| formula | space group | method | interband ε2 (2 eV) |
|---|---|---|---|
| Sc3Hf8 | No. 12 | ML-DFT-r2SCAN | 16.5 |
| Sr3Mg2Ga2Ag8Au6 | C2/m | ML-DFT-r2SCAN | 10.4 |
| BaMo6Se8 | R-3 | ML-DFT-r2SCAN | 7.5 |
| Sc8Ni5Ga3 | No. 221 | ML-DFT-r2SCAN | 10.0 |
| Zn2Al3Mg2 | No. 166 | ML-DFT-r2SCAN | 28.8 |
| Al2NiPdGa4 | No. 38 | ML-DFT-r2SCAN | 26.5 |
| LaInCo8B3Pd2 | P6/mmm | ML-DFT-r2SCAN | 21.6 |
| ScMoRuIr | No. 216 | ML-DFT-r2SCAN | 30.6 |
| Sc6Ga2Al | No. 71 | ML-DFT-r2SCAN | 16.4 |
| Zr5Pt6In | Immm | ML-DFT-r2SCAN | 16.0 |
| Ba2Ga3Al4Si | P-4m2 | ML-DFT-r2SCAN | 28.4 |
| Ti3GaN | No. 63 | ML-DFT-r2SCAN | 19.5 |
| RhRu5 | No. 65 | ML-DFT-r2SCAN | 45.6 |
| Ca9ScIn8PdRh12 | No. 25 | ML-DFT-r2SCAN | 15.0 |
| Mg3AuGa3Ge2 | P-62m | ML-DFT-r2SCAN | 41.6 |
| LiTa2V4Mo5 | P-31m | ML-DFT-r2SCAN | 27.2 |
| Ir3PdGa4 | No. 123 | ML-DFT-r2SCAN | 12.9 |
| Sc6SbAs2S3 | No. 12 | ML-DFT-r2SCAN | 7.2 |
| Sc4Au5In | No. 123 | ML-DFT-r2SCAN | 11.6 |
| Mg2YMnIn | No. 123 | ML-DFT-r2SCAN | 15.1 |
| ZrAu4Sn3 | No. 51 | ML-DFT-r2SCAN | 26.4 |
| Au2Ag9Zn | No. 12 | ML-DFT-r2SCAN | 1.32 |
| AuGe2Te | No. 166 | ML-r2SCAN+rVV10 | 21.8 |
| CeAg3Al7 | R-3c | ML-DFT-r2SCAN | 31.9 |